Within ML-HSE06 hybrid DFT, orthorhombic Al2B7C8N3(010) surface in Amm2 (from the bulk band edges) is found to have a VBM depth below vacuum of 4.5 eV.
Within ML-r2SCAN+rVV10, amorphous Si70Ca30 oxynitride with 74% N (remark: a learned potential made the glass) is found to have a Young's modulus (Y) of 147 GPa.
Within ML-r2SCAN with HSE06 band edges, Ti_Nb in rhombohedral NbLiO3 in R-3 (remark: further charges may be stable) is found to have a (-/0) thermodynamic transition level above the valence band edge of 1.2 eV.
Within ML-r2SCAN meta-GGA, the Hf3Al/a-HfO2 interface (remark: a learned potential made the glass) is found to have an unrelaxed work of adhesion of 3.5 J m⁻².